Estimates for ideal, clean interfaces

## Y₂SiO₅(001) with a Sb(0001) overlayer
estimated r2SCAN+rVV10 results
remark: this method failed a lab check: a work of adhesion's change between two substrates
work of separation W_sep: 0.4 J/m2

## Pm-3m FeCo(110) on P-3m1 Sb2Te(0001)
estimated r2SCAN+rVV10 results
work of separation W_sep: 1.7 J/m2

## LaSn₃(110) with a LaPb₃(110) overlayer
estimated r2SCAN+rVV10 results
work of separation W_sep: 1.7 J/m2

## BP(100) with a Ta₂B(101) overlayer
estimated r2SCAN+rVV10 results
remark: this method failed a lab check: work of separation
work of separation W_sep: 4.6 J/m2

## LaZn(110) with a LaNi₂(111) overlayer
estimated r2SCAN+rVV10 results
work of separation W_sep: 1.8 J/m2

## Rh(111) on IrSi(011) (MnP structure)
estimated r2SCAN+rVV10 results
remark: this method has passed no lab check, and failed one on pairs that react
work of separation W_sep: 4 J/m2

## TiSi₂(001) (Fddd) with a Ni₃N(112̄1) overlayer
estimated r2SCAN+rVV10 results
work of separation W_sep: 4.2 J/m2

## ZrRu(111) with a PtSb(101̄0) overlayer
estimated r2SCAN+rVV10 results
work of separation W_sep: 3.3 J/m2

## PtAs₂(110) with a ZrC(100) overlayer
estimated r2SCAN+rVV10 results
remark: this method failed a lab check: work of separation
work of separation W_sep: 1.8 J/m2

## LiAlGe(110) with a TbHg(110) overlayer
estimated r2SCAN+rVV10 results
remark: this method failed a lab check: work of separation
work of separation W_sep: 1.6 J/m2

## NaCl(100) with a Co₂Al₉(001) overlayer
estimated r2SCAN+rVV10 results
remark: this method failed a lab check: work of separation
work of separation W_sep: 0.3 J/m2

## Fm-3m LiH(100) on P42/mnm FeGa3(001)
estimated r2SCAN+rVV10 results
work of separation W_sep: 0.7 J/m2

## hexagonal ZnS(101̄0) [4H polytype] with a KH(100) overlayer
estimated r2SCAN+rVV10 results
work of separation W_sep: 0.8 J/m2

## Li₂Te(110) with a Cu₃NbSe₄(110) overlayer
estimated r2SCAN+rVV10 results
work of separation W_sep: 0.6 J/m2

## TiO₂(110) (P4₂/mnm) with a LaSF(001) overlayer
estimated r2SCAN+rVV10 results
work of separation W_sep: 0.5 J/m2

## Ba₂TiO₄(001) with a CoGe₂(110) overlayer
estimated r2SCAN+rVV10 results
remark: this method failed a lab check: work of separation
work of separation W_sep: 0.9 J/m2